| formula | space group | method | net magnetization [Bohr magnetons per atom] |
|---|---|---|---|
| trigonal Ir2Ba3F | P321 | ML-DFT-r2SCAN | 0.001 |